Estimated by a model fitted to DFT

According to ML-predicted r²SCAN+rVV10, rhombohedral AlF3(11-20) on a trigonal GeO2(10-11) substrate has a work of separation per unit area of 1.28 J/m^2.